All values below are estimates from a machine-learned model of what the named method would give, not calculations or measurements. Some random noise has been added.

In surrogate HSE06, the attachment energy (one extra neutral interstitial joining a neutral cluster, positive if bound) associated with the Zr interstitial added to a dopant-vacancy complex of composition Sb4V in Ge (Fd-3m) is 1.7 eV.
For the defect in Ge (Fd-3m) made by adding a single Zn interstitial to a dopant-vacancy complex of composition Bi3V, surrogate HSE06 gives the trap binding energy (last interstitial only, all species neutral, positive if trapped) as about 2.2 eV.
With surrogate HSE06, the pair stabilization energy (energy saved by combining two neutral defects into a neutral complex) for SiGe (F-43m) with Pd at a site normally held by Si sitting right next to interstitial Li is 1.74 eV.
In the case of the nearest-neighbour configuration of substitutional C on the Ge site and Na occupying one Ge site in germanium, the neutral-state binding energy from surrogate HSE06 is 1.26 eV.
For a complex of the H_i defect and substitutional S on the Si site at nearest-neighbour separation in SiGe (remark: all defects neutral), the surrogate HSE06 binding energy is 2.0 eV.
Note on Cd at a site normally held by Ge and Cl substituting for Ge on neighbouring sites in germanium: defect binding energy (pair and separate parts all uncharged, positive means bound) with surrogate HSE06 is about 1.8 eV.
For a vacancy with two P on neighbouring lattice sites in germanium with a single Ag interstitial attached, the trap binding energy (last interstitial only, all species neutral, positive if trapped) at the surrogate HSE06 level of theory is 3.9 eV.
Within the surrogate HSE06 approximation, the trap binding energy (last interstitial only, all species neutral, positive if trapped) for an interstitial Zn atom bound to a vacancy decorated with four S on adjacent substitutional sites in silicon takes the value about 1.0 eV.
What does surrogate HSE06 give for the neutral complex binding energy of a single Pt atom replacing Si and Na on the Ge sublattice in adjacent positions in the SiGe (F-43m) lattice? 1.48 eV.
We report the surrogate HSE06 pair binding energy (energy of the isolated neutral defects minus that of the neutral pair) for the nearest-neighbour configuration of the Sr-on-Si substitution and Sr substituting for Ge in SiGe as 2.17 eV.
[surrogate HSE06] The complex binding energy (sum of the two neutral formation energies minus that of the neutral pair) for germanium containing a single Na interstitial and Ti substituting for Ge as nearest neighbours is 0.62 eV.
Note on interstitial Al immediately neighbouring an interstitial Al atom in SiGe, ordered as zinc blende (the real alloy is random): defect-pair binding energy (all species neutral, positive for attraction) with surrogate HSE06 is 0.9 eV.
